Estimates, from a fitted model

Table. ML-estimated enthalpy of formation [eV/atom].
Sn3 Te1 -0.18
Br2 Co1 K3 O15 P3 -1.7
Bi2 Li4 O8 W1 -2.0
Cl13 Nb1 Se2 -0.77
TiHg2 -0.14
Ge1 Zn2 -0.04
Cd1 H2 0.17
Ga2 Sb1 -0.08
Cd1 Nb2 (I4/mcm, No. 140) 0.06
Cd3 Li7 O9 P1 -2.1
AuS -0.04
Cl6 Gd1 Rb3 (P21/c, No. 14) -2.4
Ga3 Sr1 -0.42
Cl1 H2 -0.34
In3Si5 0.07
Gd4 Nd1 O10 V1 -3.6
N2 O13 Sr4 Ti2 -2.6
O4 Se1 Sn1 -1.4
Se4 Si1 Sr2 -1.6
Yb3S4Br -2.2
Ag4 H3 Rb2 S6 Yb1 -0.74
Ga1 Li3 O4 -2.0
N2FeSi -0.78
Eu6 O15 Ru2 Zn2 -2.6
Br2 Ho1 I3 Sb2 Te2 -0.80
In0.08Ge0.92P (C2/m, No. 12) -0.11
Co2 F15 La3 -3.5
KF2 -2.0
NiN 0.13
Ca1 F6 Sn1 -3.3
Fe5 Ga1 -0.08
Br3 Sc1 -2.0